These calculated values have been blurred a little, so none is exact.

The predicted migration barrier height along [1 0 0] for Mo migration by the interstitial mechanism in SnO2 (P42/mnm, rutile, charge +3, unpaired electrons: 3) (remark: At the lowest form or the saddle a carrier is only weakly bound, and spreads over much of the supercell; If the spin changes on the way, to 1 unpaired electrons, the barrier in r2SCAN could be as low as 1.38 eV; If the spin changes on the way, to 1 unpaired electrons, the barrier in HSE06 could be as low as 1.51 eV), using approximate HSE06 hybrid DFT, is 1.58 eV.
Applied to B in place of Ge or Si at the interface of Si0.5Ge0.5 on Si(001) (0.84×10¹⁴ per cm²) (remark: the alloy is an ordered stand-in), approximate r2SCAN meta-GGA gives the energy to transfer the dopant from the Si0.5Ge0.5 interior to the interface as about 0.06 eV.
The approximate r2SCAN+rVV10 number for the interfacial work of separation of GeSe(100) (Pnma) deposited on CuInO2(11-20) (R-3m) is about 0.68 J/m2.
This section concerns tungsten diffusing interstitially in aluminum(III) oxide (C2/m, θ-phase, charge state +2, unpaired electrons: 2), whose 3D migration energy E_m (upper bound) in approximate r2SCAN meta-GGA is 1.6 eV.
For a system consisting of the Si0.5Ge0.5/amorphous Ti0.50(Si,Ge)0.50 interface (sample 3) with Ga in place of Si at site 1 of layer 4 (neighboring atoms: 1 Ge and 3 Si), the approximate r2SCAN (VASP, relaxed) E_seg relative to the bulk is -0.15 eV.
The table lists the approximate r2SCAN meta-GGA 3D migration barrier for diffusion of the Mg_Ga-v_Ga complex in gallium monoarsenide (F-43m, zinc-blende, charge state -4) (remark: The guest and the vacancy have formal charges of one sign, so they may repel, and be kept together only by the definition; In r2SCAN a form with the empty site further from the guest, or the host further rearranged, lies up to 0.2 eV below the lowest compact form; The r2SCAN search in 216 sites also met a path whose top is at only about 1.8 eV) as about 2.35 eV.
Note on LaMg(100) (Pm-3m) deposited on SrMg2Sb2(0001) (P-3m1) (remark: this method failed a lab check: work of separation): interfacial work of separation with approximate r2SCAN+rVV10 is 1.60 J/m2.
The approximate r2SCAN+rVV10 with HSE06 band edges Φ_Bp for the FeNi3(110) (Pm-3m)/ScPtSb(110) (F-43m) interface (remark: this method failed a lab check: a barrier's change between two metals on one substrate) is about -0.20 eV.
Evaluating the (+/0) CTL above the VBM for the (v_Zn + v_O) complex in wurtzite zinc monoxide (P63mc) with approximate HSE06 hybrid DFT gives about 0.28 eV.
The short answer is that the approximate r2SCAN meta-GGA GB segregation energy at the energetically preferred site for Si in Al at 650 K is -0.46 eV.
Going by approximate PBE0, the (−/4−) CTL above the VBM for the v_Si defect in zircon-type hafnium(IV) silicate (remark: v_Si(-4) may not be converged; v_Si can rearrange into a lower defect) should be 3.17 eV.
